These calculated values have been blurred a little, so none is exact.

For an interstitial copper atom at the interface of Al0.25Ga0.75N grown on (0001)-oriented GaN (2.85×10¹⁴/cm²), approximate r²SCAN gives the interstitial energy in the GaN interior with respect to the main interface site as 0.02 eV.
For reference, the approximate HSE06 E_b (positive means attraction) for neutral pair from neutral constituents for Cl on O's site next to Y on Zr's site in monoclinic ZrO2 (P21/c) is 5.00 eV.
Evaluating the VBO (GaN relative to Hf0.9Mg0.1O1.9) for a gallium nitride channel with a Hf0.9Mg0.1O1.9 dielectric (remark: a learned potential made the glass) with approximate r2SCAN with hybrid band edges gives about 1.5 eV.
For gallium germanium telluride (0001) covered by strontium titanate (110), the approximate r2SCAN+rVV10 with HSE06 band edges CBO (SrTiO3 relative to GaGeTe) is 0.0 eV.
Estimated ΔG_seg at grain boundaries for rhenium in ruthenium at 800 K (approximate r²SCAN): -0.01 eV.
The approximate r2SCAN+rVV10 with HSE06 band edges number for the VBO (HgCdTe2 relative to YScO3) of yttrium scandate (001) covered by HgCdTe2(100) [zincblende (110)] is 2.43 eV.
We consider the In0.125Al0.4375Ga0.4375Sb–gallium antimonide heterointerface, (001) orientation, at the in-plane lattice constant of GaSb, for which the approximate HSE06 + SOC CBO (GaSb relative to In0.125Al0.4375Ga0.4375Sb) is -0.41 eV.
For the energy change on moving the impurity from the main interface site to the Ga site in the first atomic layer of GaN of Sn substituting for Ga or In at the In0.25Ga0.75N/GaN(0001) interface (2.85×10¹⁴/cm²), approximate r²SCAN yields about 0.01 eV.
Method: approximate HSE06; property: E_b (positive means attraction) for (In(Ga)–Zn(Ga))^0 from In(Ga)^0 + Zn(Ga)^0; structure: the In–Zn complex (In(Ga)–Zn(Ga)) in gallium mononitride (GaN); value: about 0.34 eV.
With exchange and correlation described by approximate r²SCAN, the CBO (Si0.75Ge0.25 relative to Si) for the interface of Si0.75Ge0.25 on Si(110) (remark: the alloy is an ordered stand-in) is about -0.1 eV.
Applied to beryllium oxide (11-20) covered by Ga3PO7(11-20), approximate r2SCAN+rVV10 with HSE06 band edges gives the VBO (Ga3PO7 relative to BeO) as -0.07 eV.
Entry for the Al–Co complex (Al(Si)–Co(i)) in elemental silicon (Si): approximate HSE06 E_b (positive means attraction) for (Al(Si)–Co(i))^0 from Al(Si)^- + Co(i)^+ = 1.1 eV.
In the case of the La–Y complex (La(Zr)–Y(Zr)) in baddeleyite (zirconium(IV) oxide), the E_b (positive means attraction) for neutral pair from neutral constituents from approximate HSE06 is about 0.83 eV.
The short answer is that the approximate r²SCAN strongest segregation energy for beryllium in aluminum at 700 K is about -0.52 eV.
The entry for Sc on Mg's site in MgO (Fm-3m) records the approximate PBE0 (+/0) donor level above the valence band as about 6.3 eV.
Using approximate HSE06 + SOC, we find that the CBO (Si0.25Ge0.75 relative to Si) for the silicon–Si1−xGex (x = 0.75) heterointerface, (001) orientation, at the in-plane lattice constant of Si0.25Ge0.75 is 0.63 eV.
